This document contains no calculations or measurements, only machine-learned estimates of what each named method would give. Some random noise has been added.

For reference, the surrogate r2SCAN interface segregation energy (lowest-energy interface site minus semiconductor bulk site) for HfGe on Si(001) with an interstitial Ni atom at the interface (remark: an idealized interface) is -2.7 eV.
Checked the surrogate r2SCAN interface segregation energy for In on the Si sublattice at the buried interface of amorphous Hf0.7Al0.3O1.59N0.18-covered SiGe(001) (remark: an idealized interface; a learned potential made the glass) and got 0.0 eV.
Property: work of separation (relaxed separated slabs minus the joined interface, per unit area, with the impurity on its preferred side); system: the Au(001)/YF3(111) (β-YF3 structure) junction incorporating 5.0 atoms of S per square nanometre (remark: this method failed a lab check: a work of adhesion's change between two substrates); surrogate r2SCAN+rVV10 value: 0.4 J/m2.
Density functional theory with surrogate r2SCAN+rVV10 puts the relaxed separation work (lower of the values for leaving the impurity on the film or on the substrate) for Ir(001)/corundum-type Al2O3(0001) with a sheet density of 9.4e14 O atoms per cm² between film and substrate (remark: this method failed a lab check: a work of adhesion's change between two substrates) at 1.6 J/m2.
